Estimates, from a fitted model

Cr0.21Te0.79's ML-estimated room-temperature resistivity is 647 μΩ cm.